Approximate values from a learned model for real and hypothetical materials:

## P$\bar{4}$m2 AlInP$_2$(100) [zincblende (110)] on F$\bar{4}$3m GaSb(110)
ML-r2SCAN+rVV10 results
remark: this method failed a lab check
work of interfacial separation: 1.2 J/m2

## Ca2CrHgBi4O12 [P212121]
an ML model of a calculation of effective masses (r2SCAN on HSE06's structure, without spin-orbit coupling) results
mean hole effective mass m$_h$*: 4 m_e

## CdInPSe [#160], Cd vacancy migration, ion charge: 2, path: the easiest
ML-r2SCAN+rVV10 on a learned potential's paths results
migration energy ΔE$_m$: 1.0 eV

## interface between crystalline YNb and ZrO$_2$
ML-DFT (r2SCAN) results
remark: a learned potential made the glass
W$_{sep}$ (unrelaxed): 4.5 J/m2

## CdIn10GeS13Se5 [P1]
ML-r2SCAN+rVV10 results
bulk modulus: 29 GPa

## Ba2TaN3 [Cmcm], (100) surface
an ML model of the study of adsorption in HSE06+D4 (starting from r2SCAN+rVV10's structures) results
adsorption energy of sulfur from HSE06 with the D4 dispersion correction: -1.7 eV

## Na$_2$TiP$_2$ [#72], one phosphorus and one titanium atom with their lattice sites swapped, charge: 0
ML-r2SCAN+rVV10 results
antisite pair formation energy (nearby sites): 2.9 eV

## BL GeTe
ML-r2SCAN+rVV10 results
remark: this method failed a lab check
interlayer separation energy: 0.34 J/m2

## Sr3Ga2Te6 [C2/c], (001) surface, from the bulk band edges
ML-DFT (r2SCAN) results
VBM depth below vacuum: 4.8 eV

## Sn$_4$As$_3$ on top of Si(111), with Y segregation
ML-DFT (r2SCAN) results
interface energy: 0.1 J/m2

## Sr$_2$Pd$_2$Sn [#43]
ML-r2SCAN+rVV10 results
modulus of elasticity in shear: 24 GPa

## I4/mmm Pt$_2$Si(101) contact on I4/mmm Bi$_2$O$_2$Se(112)
ML-r2SCAN+rVV10 with HSE06 band edges results
remark: this method failed a lab check
n-SBH: -0.2 eV

## P63/mmc Ti2InN(0001) on P63/mmc V2AlC(0001)
ML-r2SCAN+rVV10 results
remark: this method failed a lab check
work of interfacial separation: 5.3 J/m2

## RbMg(SnO$_3$)F [#189], (21$\bar{3}$1) facet, from the bulk band edges
ML-hybrid DFT (HSE06) results
VBM depth below vacuum: 6.7 eV

## C$_{10}$H$_{18}$N$_4$Si$_6$ [#2]
ML-r2SCAN+rVV10 results
estimated VBM–CBM gap: 3.8 eV

## Pb2V2As6 [P21/c]
ML-r2SCAN+rVV10 results
modulus of elasticity in shear: 28 GPa

## K2HgSiTe3Se [Cm]
ML-r2SCAN+rVV10 results
electron effective mass: 0.4 m_e

## interface of Zn$_{0.75}$Mg$_{0.25}$S$_{0.5}$Se$_{0.5}$ with GaAs, coherently strained to (001)-oriented GaAs
ML-HSE06 + spin-orbit coupling results
remark: this method failed a lab check
VBO (Zn$_{0.75}$Mg$_{0.25}$S$_{0.5}$Se$_{0.5}$ relative to GaAs): -1.4 eV

## LuH14C14Se2Br5 [Pna21], (010) surface
ML-r2SCAN+rVV10 results
specific surface energy: 0.1 J/m2

## Ba$_2$SrCaMg$_2$Si$_4$O$_{14}$ [#14]
ML-DFT (r2SCAN) results
electron effective mass: 0.5 m_e

## RaSrCeB$_2$Se$_7$ [#62]
ML-vdW-DF3-opt2 results
estimated VBM–CBM gap: 0.4 eV

## amorphous Si$_{0.81}$Mg$_{0.16}$Ti$_{0.03}$O$_x$N$_y$ (N/(N+O) = 0.36)
an ML model of a learned potential results
density ρ: 2.7 g/cm^3

## Ga$_2$O$_3$(100) (β-gallia type) covered by NiAl(110)
ML-r2SCAN+rVV10 with HSE06 band edges results
n-SBH: 0.3 eV

## BeHfTe [#129]
ML-r2SCAN+rVV10 results
estimated VBM–CBM gap: 0.0 eV